Neural-network predictions:

crystal; symmetry; functional; electron-polaron binding energy E_b [meV]
Be2GeON2; Cm; ML-r2SCAN meta-GGA; 103
monoclinic potassium tetrabromogallate; P2₁/c, #14; ML-r²SCAN+rVV10 and r²SCAN; 57
hexagonal SrSn₃B₈O₁₉; P6₃mc, #186; ML-r2SCAN meta-GGA; 182
Mg9Cd9HgTe3S16; I-4m2; ML-r²SCAN+rVV10 and r²SCAN; 28
cubic Ca₆HfO₈; Fm3̄m, #225; ML-r2SCAN meta-GGA; 179
monoclinic BaAs₂; Pc, #7; ML-r²SCAN+rVV10 and r²SCAN; 8
monoclinic Pa₇Nb₇Bi₂O₃₈; C2, #5; ML-r2SCAN meta-GGA; 342
Ba2HfTe2S2; I4/mmm; ML-r²SCAN+rVV10 and r²SCAN; 31
ZnB2O4; R3m; ML-r2SCAN meta-GGA; 174
orthorhombic chromium trioxide; Pnma, #62; ML-r²SCAN+rVV10 and r²SCAN; 179
tetragonal lutetium tantalate; I4₁md, #109; ML-r2SCAN meta-GGA; 274
trigonal TiP₂O₆F₂; P3̄m1, #164; ML-r²SCAN+rVV10 and r²SCAN; 302